Estimated by a model fitted to DFT

Within estimated r2SCAN+rVV10, Pa-3 PdSb2(100) on Pnnm PtGe2(110) is found to have a work of separation of 1.13 J/m².
Cu$_2$ZnSnS$_4$ (001) on a Ca$_4$Bi$_2$O (001) substrate was studied in estimated r2SCAN+rVV10, where its work of separation equals 0.97 J/m².
Within estimated r2SCAN+rVV10, HfSi (210) on a Nb$_3$Sn (100) substrate is found to have a work of separation of 3.73 J/m².
Pm-3m NbIr3(100) on I4/m Ba2CaWO6(001) was studied in estimated r2SCAN+rVV10 (remark: this method failed a lab check: work of separation), where its work of separation equals 2 J/m².
Within estimated r2SCAN+rVV10, Pd (110) on a LaRh$_2$ (110) substrate is found to have a work of separation of 4.26 J/m².
LaSn$_3$ (100) on a β-Co (100) substrate was studied in estimated r2SCAN+rVV10, where its work of separation equals 3.12 J/m².
Im-3m W(110) on I4/m Nb5Se4(110) was studied in estimated r2SCAN+rVV10, where its work of separation equals 2.5 J/m².
AgMg (110) on top of NbC (110) (rock salt type) was studied in estimated r2SCAN+rVV10 (remark: this method has passed no lab check, and failed one on pairs that react), where its work of separation equals 2.6 J/m².
Within estimated r2SCAN+rVV10, PdAs$_2$ (100) on an YRh$_2$ (100) substrate is found to have a work of separation of 2.7 J/m².
Tc (0001) on a K$_2$PdCl$_4$ (100) substrate was studied in estimated r2SCAN+rVV10 (remark: this method failed a lab check: work of separation), where its work of separation equals 0.8 J/m².
Within estimated r2SCAN+rVV10, BaPd (010) on a NbB$_2$ (0001) substrate is found to have a work of separation of 1.78 J/m².
Within estimated r2SCAN+rVV10, YNi$_2$ (111) on a LaPd$_3$ (110) substrate is found to have a work of separation of 3.41 J/m².
LiOH (001) on a MgI$_2$ (0001) substrate was studied in estimated r2SCAN+rVV10, where its work of separation equals 0.17 J/m².
Cu$_3$Au (100) on a V$_6$C$_5$ (0001) substrate was studied in estimated r2SCAN+rVV10, where its work of separation equals 4.28 J/m².
Within estimated r2SCAN+rVV10, SmRh (111) on a BaSnO$_3$ (100) substrate (remark: this method failed a lab check: work of separation) is found to have a work of separation of 3.19 J/m².
Im-3m Fe(110) on P4/mmm TiAlN2(110) [rock salt (100)] was studied in estimated r2SCAN+rVV10, where its work of separation equals 2.45 J/m².
TaB$_2$ (10-11) on a PtAs$_2$ (110) substrate was studied in estimated r2SCAN+rVV10 (remark: this method failed a lab check: work of separation), where its work of separation equals 2.16 J/m².
Tl (0001) on top of ZrSi (111) (FeB type) was studied in estimated r2SCAN+rVV10 (remark: this method has passed no lab check, and failed one on pairs that react), where its work of separation equals 1.38 J/m².
TaB (010) on a CuInSe$_2$ (110) substrate was studied in estimated r2SCAN+rVV10 (remark: this method failed a lab check: work of separation), where its work of separation equals 2.8 J/m².
Mg (0001) on a Ti$_3$AlN (111) substrate was studied in estimated r2SCAN+rVV10, where its work of separation equals 2.12 J/m².
YRh$_2$ (111) on a PbTe (111) substrate was studied in estimated r2SCAN+rVV10 (remark: this method failed a lab check: work of separation), where its work of separation equals 2.5 J/m².
YGe$_3$ (010) on a MoC (10-10) substrate was studied in estimated r2SCAN+rVV10, where its work of separation equals 3.38 J/m².
Within estimated r2SCAN+rVV10, TmIn$_3$ (110) on a VRh$_3$ (110) substrate is found to have a work of separation of 3.94 J/m².
Within estimated r2SCAN+rVV10, R-3m TlBiS2(0001) on Fm-3m RbBr(100) is found to have a work of separation of 0.18 J/m².
Ga$_2$AsP (100) [zincblende (110)] on an InF$_3$ (01-12) substrate was studied in estimated r2SCAN+rVV10, where its work of separation equals 0.99 J/m².
CaO (100) on a Rb$_2$PtC$_2$ (10-10) substrate was studied in estimated r2SCAN+rVV10, where its work of separation equals 0.21 J/m².
Within estimated r2SCAN+rVV10, Y(0001) on ReB2(10−10) (rhenium diboride structure) (remark: this method has passed no lab check, and failed one on pairs that react) is found to have a work of separation of 4.01 J/m².
Ti (10-10) on a ThOSe (001) substrate was studied in estimated r2SCAN+rVV10 (remark: this method failed a lab check: work of separation), where its work of separation equals 1.88 J/m².
Pm-3m TaIr3(100) on I-42d ZnSnP2(100) was studied in estimated r2SCAN+rVV10 (remark: this method failed a lab check: work of separation), where its work of separation equals 3.51 J/m².
Zr$_5$Ge$_3$ (0001) on a BaMg$_2$Sb$_2$ (0001) substrate was studied in estimated r2SCAN+rVV10 (remark: this method failed a lab check: work of separation), where its work of separation equals 2.31 J/m².
Within estimated r2SCAN+rVV10, F-43m BP(110) on Pnma Ca2Ge(100) is found to have a work of separation of 1.11 J/m².
Fe (110) on top of YTaO$_4$ (010) (M′-fergusonite type) was studied in estimated r2SCAN+rVV10 (remark: this method failed a lab check: a work of adhesion's change between two substrates), where its work of separation equals 1.09 J/m².